# Surrogate-model predictions for materials that may not exist (not calculations)

## Hf6MnGe2 (P-62m)
ML-r²SCAN results
plasma frequency: 2.62 eV

## Ca1 Cu2 Si1 (No. 62)
ML-r²SCAN, from the Fermi surface results
mean free-carrier plasma frequency ωpl: 2.93 eV

## Co8 Ni4 Ti9 Zn3 (No. 166)
ML-r²SCAN results
plasma frequency: 2.04 eV

## ordered Ca0.8Sr0.2 (No. 87)
ML-r²SCAN results
plasma frequency: 3.53 eV

## YRu2Zn3 (P6/mmm)
ML-r²SCAN results
plasma frequency: 3.88 eV

## Ge3 La2 Mn1 Pd4 (No. 115)
ML-r²SCAN results
plasma frequency: 2.90 eV

## C1 Ce1 N3 Nd3 (No. 47)
ML-r²SCAN results
plasma frequency: 1.60 eV

## Cr1 Ga1 Rh2 (No. 139)
ML-r²SCAN results
plasma frequency: 2.28 eV

## Co3 Ge4 Pd2 Rh3 Sr3 (No. 83)
ML-r²SCAN results
plasma frequency: 2.15 eV

## Ca6 In1 Zn2 (No. 71)
ML-r²SCAN, from the Fermi surface results
mean free-carrier plasma frequency ωpl: 2.30 eV

## Co3 Sc8 (No. 12)
ML-r²SCAN results
plasma frequency: 1.49 eV

## C1 Fe2 Hf2 Sn2 (No. 12)
ML-r²SCAN results
plasma frequency: 2.54 eV

## TiPd9Al2 (P4/mmm)
ML-r²SCAN results
plasma frequency: 3.55 eV

## Mg1 Mn3 Si2 (No. 12)
ML-r²SCAN results
plasma frequency: 1.90 eV

## Au1 Nb6 Pd5 (No. 71)
ML-r²SCAN results
plasma frequency: 5.93 eV

## SnBiSe2 (R3m)
ML-r²SCAN results
plasma frequency: 4.17 eV

## Fe8 Hf1 (No. 139)
ML-r²SCAN results
Drude plasma frequency calculated with r2SCAN: 4.40 eV

## Au9 La4 Si3 Y8 (No. 99)
ML-r²SCAN results
plasma frequency: 2.55 eV

## As1 Ra2 (No. 164)
ML-r²SCAN+rVV10 results
plasma frequency: 1.69 eV

## Bi6Ni6P17 (I-43m)
ML-r²SCAN results
plasma frequency: 1.86 eV

## Mo3 P4 (No. 15)
ML-r²SCAN results
plasma frequency: 2.58 eV

## Zr8MnGa2 (Immm)
ML-r²SCAN results
plasma frequency: 2.27 eV

## NdIrBi3 (Pmn21)
ML-r²SCAN+rVV10 results
plasma frequency: 2.80 eV

## Au2 Ni1 Sn6 (No. 164)
ML-r²SCAN results
plasma frequency: 5.59 eV